a film of Ta (110) on In₂O₃ (112̄0) (corundum type) was studied in ML-r2SCAN+rVV10 (remark: this method failed a lab check), where its W_sep equals 3.98 J/m².
Within ML-r2SCAN+rVV10 with HSE06 band edges, the cubic AlSb (110)/orthorhombic Cs₂S₃ (010) heterojunction is found to have a band offset VBM(film) − VBM(substrate) of 0.47 eV.
Within ML-r2SCAN+rVV10, a film of Ag (001) on pseudobrookite-type Ta₃N₅ (011) (remark: this method failed a lab check) is found to have a W_sep of 1.02 J/m².
Within ML-r2SCAN+rVV10, TlCaLiNa₂Cl₆ in #5 is found to have a CBM effective mass of 1.04 m₀.
AgLaBaTe₃ in #11 was studied in ML-HSE06, where its optical dielectric constant equals 7.07.
Fe2AgCr2 in P-3m1 was studied in ML-GGA-PBEsol, where its electron-phonon resistivity at 300 K equals 36.1 μΩ-cm.
Si2GeTeO5 in Fddd was studied in ML-r²SCAN, where its formation energy from the elements equals -2.16 eV/atom.
Within ML-r2SCAN+rVV10, Os(0001) on W2C(101) (ζ-Fe2N structure) (remark: this method failed a lab check) is found to have a W_sep of 4.76 J/m².
Within ML-r²SCAN, amorphous Si91Co9 oxynitride with 23% N (remark: a learned potential made the glass) is found to have a static relative permittivity of 5.22.
Within ML-HSE06, TiHf4O10 in P-1 is found to have an optical dielectric constant of 4.60.
Within ML-r²SCAN, RhBaSi₄ in #62 is found to have a bulk modulus of 91 GPa.
VRh3 on GaAs(110) was studied in ML-r²SCAN, where its interfacial energy γ equals 0.52 J/m².
a β′-TaRu (111) contact to tetragonal Ca₂ZnN₂ (001) was studied in ML-r2SCAN+rVV10 with HSE06 band edges (remark: this method failed a lab check), where its electron barrier height equals 0.47 eV.
A potassium vacancy in KCsB₂S₆ in #195 (growth conditions giving the lowest defect formation energy) was studied in ML-r2SCAN+rVV10 with HSE06 band edges (remark: further charges may be stable), where its E_form (E_F at midgap) equals -0.01 eV.
The (211) surface of Sb3TeSe3 in I-43m was studied in ML-r2SCAN+rVV10, where its surface energy γ equals 0.22 J/m².
PuBN₂ in #167 was studied in ML-r²SCAN (remark: without LO-TO splitting), where its highest optical phonon frequency at Γ equals 1349 1/cm.
Within ML-r²SCAN, gold containing dissolved tin at 550 kelvin is found to have a GB segregation free energy of -0.34 eV.
P63/mmc ScAl3C3(0001) on C2/c Ta2O5(110) was studied in ML-r2SCAN+rVV10 with HSE06 band edges, where its band offset VBM(film) − VBM(substrate) equals 4.10 eV.
Within ML-HSE06, TlYW2O8 in C2/c is found to have an estimated E_g of 4.22 eV.
Within ML-r2SCAN+rVV10, amorphous Ti₀.₅₉Al₀.₄₁O₁.₇₉₅ (remark: a learned potential made the glass) is found to have a mass per unit volume of 3.67 g/cm^3.
TmCrO3 in Pnma was studied in ML-r²SCAN (remark: 4f levels left out), where its estimated E_g equals 2.57 eV.
Within ML-r2SCAN+rVV10 with HSE06 band edges, R-3m CaGa2As2(10-14) on Pm-3m SrTiO3(110) is found to have a band offset VBM(film) − VBM(substrate) of 3.77 eV.
Within ML-r2SCAN+rVV10, orthorhombic GeAsSe (001) deposited on monoclinic TaSb₂ (201̄) (remark: this method failed a lab check) is found to have a W_sep of 0.34 J/m².
Within ML-r²SCAN, TiCaLi₆O₆ in #163 is found to have an estimated E_g of 3.92 eV.